Output of a DFT surrogate (not first-principles results).

1. NaRbRuF₆ (P312, No. 149): ML-r²SCAN mh* 38 m_0